Estimates from a network trained on simulations for possibly hypothetical materials (not simulated directly):

Pr3MoO7 in No. 19 was studied in ML-r2SCAN+U and HSE06, where its electronic permittivity equals 4.55. Within ML-DFT (r2SCAN), Al2Ti4O11 in No. 2 is found to have an electronic permittivity of 5.09.